Machine-learning estimates, not calculations

Pb(001) on S-ended Ti2SC(0001) (211 MAX structure) by estimated r²SCAN+rVV10 (remark: this method has passed no lab check, and failed one on pairs that react) -> ideal work of separation 0.95 J/m2
Pm-3m Fe4N(111) on P63/mmc Ru(0001) by estimated r²SCAN+rVV10 -> ideal work of separation 5.45 J/m2
orthorhombic Sr3Sn2O7 (100)/cubic Mg2Sn (111) by estimated r²SCAN+rVV10 -> ideal work of separation 1.17 J/m2
tetragonal PdHg (101)/rhombohedral RbTbSe2 (10-14) by estimated r²SCAN+rVV10 (remark: this method failed a lab check: work of separation) -> ideal work of separation 0.7 J/m2
trigonal NiTe2 (0001)/cubic Ag2O (110) by estimated r²SCAN+rVV10 (remark: this method failed a lab check: work of separation) -> ideal work of separation 0.96 J/m2
Ce (001)–WO2 (111) interface by estimated r²SCAN+rVV10 (remark: this method has passed no lab check, and failed one on pairs that react) -> ideal work of separation 2.63 J/m2
Im-3m Fe(111) on P4/mbm V3B2(100) by estimated r²SCAN+rVV10 -> ideal work of separation 5.12 J/m2
monoclinic TaSe3 (001)/cubic TlBr (110) by estimated r²SCAN+rVV10 (remark: this method failed a lab check: work of separation) -> ideal work of separation 0.35 J/m2
cubic YZn (110)/cubic GaN (110) by estimated r²SCAN+rVV10 (remark: this method failed a lab check: work of separation) -> ideal work of separation 2.42 J/m2
tetragonal AgInS2 (110)/cubic Ge (111) by estimated r²SCAN+rVV10 -> ideal work of separation 1.17 J/m2
P63/mmc Ti2AlN(10-10) on Cmcm YSi(111) by estimated r²SCAN+rVV10 -> ideal work of separation 1.53 J/m2
P4/mmm TiAl(001) on Fm-3m CaF2(111) by estimated r²SCAN+rVV10 (remark: this method failed a lab check: work of separation) -> ideal work of separation 0.7 J/m2
hexagonal Ti2AlN (0001)/cubic Ni (111) by estimated r²SCAN+rVV10 -> ideal work of separation 5.71 J/m2
W(110) on B-ended AlB2(0001) (aluminium diboride structure) by estimated r²SCAN+rVV10 (remark: this method has passed no lab check, and failed one on pairs that react) -> ideal work of separation 5.14 J/m2
P63/mmc PtSb(10-10) on Cmcm TaB(010) by estimated r²SCAN+rVV10 -> ideal work of separation 3.45 J/m2
cubic Ir (110)/trigonal La2O3 (01-11) by estimated r²SCAN+rVV10 (remark: this method failed a lab check: work of separation) -> ideal work of separation 1.8 J/m2
cubic K2PtCl6 (110)/monoclinic Ba3As14 (010) by estimated r²SCAN+rVV10 -> ideal work of separation 0.55 J/m2
I-42m V3S(100) on Pm-3m NbO(100) by estimated r²SCAN+rVV10 -> ideal work of separation 3.5 J/m2
P63mc ZnO(0001)B on R-3m YOF(0001) by estimated r²SCAN+rVV10 -> ideal work of separation 0.97 J/m2
cubic LiAlSi (100)/rhombohedral KYS2 (10-14) by estimated r²SCAN+rVV10 -> ideal work of separation 1.2 J/m2
Al3Sc (111)–MgTiO3 (0001) interface by estimated r²SCAN+rVV10 (remark: this method failed a lab check: a work of adhesion's change between two substrates) -> ideal work of separation 0.97 J/m2
P4/mmm CoPt(100) on P63/mmc La(0001) by estimated r²SCAN+rVV10 -> ideal work of separation 4.21 J/m2
cubic Cu (110)/hexagonal PdTe (10-10) by estimated r²SCAN+rVV10 -> ideal work of separation 1.83 J/m2
monoclinic CuAl (001)/hexagonal SrAg5 (0001) by estimated r²SCAN+rVV10 -> ideal work of separation 2.19 J/m2